Surrogate-model predictions

zinc-blende ZnS, chlorine interstitial complexed with zinc-site germanium
functional: estimated HSE06 hybrid DFT
complex binding energy (energy released on pairing) for Fermi level at the conduction band minimum: 0.43 eV

alpha-quartz SiO2, silicon-site tin complexed with silicon-site lithium
functional: surrogate HSE06 hybrid DFT
remark: shallow levels aren't counted
(-3/-2) level relative to the valence band maximum: 4.32 eV